Estimated by a model fitted to DFT

| crystal | method | remark | result |
|---|---|---|---|
| cubic TmMg(100) grown on cubic lithium(110) | surrogate r2SCAN+rVV10 | - | work of interfacial separation 1.5 J m⁻² |
| Pnnm Pd2B(010) on P6422 TaSi2(10-11) | surrogate r2SCAN+rVV10 | - | work of interfacial separation 3 J m⁻² |
| hexagonal strontium(10-10) grown on hexagonal beryllium(10-10) | surrogate r2SCAN+rVV10 | - | work of interfacial separation 2 J m⁻² |
| cubic LuMg(100) grown on hexagonal lutetium(10-10) | surrogate r2SCAN+rVV10 | - | work of interfacial separation 2.3 J m⁻² |
| hexagonal cobalt(0001) grown on tetragonal titanium aluminide (110) | surrogate r2SCAN+rVV10 | - | work of interfacial separation 4.1 J m⁻² |
| fluorite-type strontium fluoride (110) covered by rhodium(111) | surrogate r2SCAN+rVV10 | this method failed a lab check: a work of adhesion's change between two substrates | work of separation (WoS) 0.6 J m⁻² |
| monoclinic Pt3Si(10-1) grown on cubic potassium hydride (110) | surrogate r2SCAN+rVV10 | this method failed a lab check: work of separation | work of interfacial separation 1.7 J m⁻² |
| P-6m2 MoC(10-10) on Fm-3m MgO(100) | surrogate r2SCAN+rVV10 | this method failed a lab check: work of separation | work of interfacial separation 1.1 J m⁻² |